1. Mg2AlZnAs3 in Pbca: ML-r2SCAN+rVV10 electron effective mass 0.29 m_e